Please note that all values here are machine-learned estimates of the indicated method's results, not actual calculations or measurements. Some random noise has been added.

Result for an overlayer of tin (100) on B-terminated aluminium diboride-structured scandium diboride (0001) with zirconium at 1.08 monolayer coverage at the buried interface (remark: not checked against measurements), surrogate r2SCAN level, relaxed work of separation: 2.8 J/m².
The short answer is that the surrogate r2SCAN+rVV10 relaxed work of separation (cost per unit area of detaching the film, with the impurity on the more favourable face) for iron (110) deposited over 10.3 atoms/nm² of hydrogen on bixbyite-structured scandium oxide (110) (remark: this method failed a lab check: a work of adhesion's change between two substrates) is 1.0 J/m².
The surrogate r2SCAN data give the work of separation after relaxation for the interface between iridium (111) and spinel-structured zinc gallate (001) containing 8.0 atoms of hydrogen per square nanometre (remark: not checked against measurements) as 0.5 J/m².
With surrogate HSE06, the binding energy of the added interstitial for a vacancy decorated with one Ga on adjacent substitutional sites in Ge after capturing interstitial nickel (remark: all defects neutral) is about 3.3 eV.
Surrogate HSE06 predicts the cumulative binding energy for a dopant-vacancy complex of composition Sb2V in silicon-I (remark: all defects neutral) to be 3.4 eV.
Surrogate r2SCAN+rVV10 relaxed separation energy per unit area for the CuAu (101)/silicon carbide (10-10) (4H type) stack with 12.9 nitrogen atoms per square nanometre between the layers (remark: this method failed its lab check): about 0.88 J/m².
The surrogate HSE06 prediction for the pairing energy (neutral pair from neutral constituents, positive if bound) of Ge on Si's site next to In on Si's site in diamond cubic Si (Fd-3m) is about 0.2 eV.
In the surrogate r2SCAN description of a single magnesium atom replacing Si at the interface of ZrNi2Si2 on silicon (001) (remark: an idealized interface), the bulk-to-interface transfer energy (dopant energy at the best interface site minus that in the semiconductor) is about -2.6 eV.
The surrogate HSE06 value of the binding energy (positive if they attract) (between neutral defects) for Mg on In's site next to Sr on In's site in bixbyite In2O3 (Ia-3) is 0.1 eV.
The surrogate r2SCAN+rVV10 result for the work of separation after relaxation of the ruthenium (0001)/Hf-terminated aluminium diboride-structured hafnium diboride (0001) interface after the addition of 1.2e15 atoms/cm² of nitrogen (remark: this method has passed no lab check, and failed one on pairs that react) is 2.0 J/m².
